Calculated results with some random noise added

At the approximate HSE06 level, antisite O on the N sublattice adjacent to antisite O on the N sublattice (O_N–O_N) in sinoite (Si2N2O) (remark: the host may rearrange around O_N–O_N(-1)) shows a transition level ε(−2/−1) measured from the VBM of 5.26 eV.
At the approximate HSE06 level, a substitutional Ga impurity at the Si site adjacent to a substitutional O impurity at the C site (Ga_Si–O_C) in 4H-SiC shows an association energy for Fermi energy at the conduction band edge (positive means attraction) of 0.7 eV.
At the approximate HSE06 level, a substitutional C impurity at the Si site adjacent to interstitial Cu (C_Si–Cu_i) in quartz (SiO2) [P3221] (remark: C_Si–Cu_i(-3) can rearrange into a lower defect; the host may rearrange around C_Si–Cu_i(-3); some electrons of C_Si–Cu_i(-3) may be the host's own; C_Si–Cu_i(-3) may not be converged; C_Si–Cu_i can rearrange into a lower defect; some electrons of C_Si(-2) may be the host's own; the host may rearrange around C_Si(-2); the host may rearrange around Cu_i(-1)) shows an association energy for C_Si (q = -2) + Cu_i (q = -1) ⇌ (C_Si-Cu_i) (q = -3) (positive means attraction) of 1.8 eV.
According to approximate r2SCAN, Ge diffusing interstitially in β-Si3N4 (q = +2) has a migration energy (Em) parallel to [0 0 1] of 0.27 eV.
According to approximate HSE06, a substitutional N impurity at the O site adjacent to interstitial H (N_O–H_i) in zincite (ZnO) has an association energy for N_O (q = 0) + H_i (q = +1) ⇌ (N_O-H_i) (q = +1) (positive means attraction) of 0.8 eV.
According to approximate HSE06, N on a lattice site adjacent to Si on a lattice site (N_Ge–Si_Ge) in diamond-cubic Ge [Fd-3m] has a transition level ε(−1/0) measured from the VBM of -0.1 eV.
According to approximate HSE06, a substitutional C impurity at the O site adjacent to a substitutional Sr impurity at the Hf site (C_O–Sr_Hf) in monoclinic HfO2 (remark: C_O–Sr_Hf(+4) may not be converged) has a transition level ε(+2/+4) measured from the VBM of 2.24 eV.
At the approximate r2SCAN level, diffusion of Sn-site Zr via Sn vacancies in rutile SnO2 (q = -4) shows an energy barrier for three-dimensional migration of 3.11 eV.
At the approximate HSE06 level, S on N's site next to a vacancy of Ga in wurtzite GaN [P63mc] (remark: S_N–v_Ga can rearrange into a lower defect) shows a transition level ε(−1/0) measured from the VBM of 1.88 eV.
According to approximate HSE06, a substitutional C impurity at the O site adjacent to interstitial Li (C_O–Li_i) in beta-Ga2O3 [C2/m] (remark: the host may rearrange around C_O–Li_i(+3); the host may rearrange around C_O–Li_i(+4)) has a transition level ε(+3/+4) measured from the VBM of 1.53 eV.
According to approximate HSE06, a substitutional Y impurity at the Al site adjacent to an Al monovacancy (Y_Al–V_Al) in alpha-Al2O3 [R-3c] (remark: Y_Al–v_Al can rearrange into a lower defect) has a transition level ε(−3/−1) measured from the VBM of 1.88 eV.
At the approximate HSE06 level, As on a lattice site adjacent to O on a lattice site (As_C–O_C) in cubic diamond (C) shows an association energy for As_C (q = +1) + O_C (q = 0) ⇌ (As_C-O_C) (q = +1) (positive means attraction) of 0.91 eV.